Crystal, Space group, Functional, Im ε_inter at ħω = 3 eV
monoclinic Rh2Pt4Ge, No. 12, ML-DFT (r2SCAN), 14.4
cubic SnC2, No. 205, ML-DFT (r2SCAN), 8.8
tetragonal Fe3CuNi8Ir, No. 99, ML-DFT (r2SCAN), 14.3
tetragonal BaAu4Co4, No. 87, ML-DFT (r2SCAN), 11.1
NiMn3, P4/mmm, ML-DFT (r2SCAN), 17.1
orthorhombic Sc3P2, No. 62, ML-DFT (r2SCAN), 10.2
orthorhombic Ba2Mg, No. 62, ML-DFT (r2SCAN), 5.36
rhombohedral Sc3N, No. 167, ML-DFT (r2SCAN), 7.68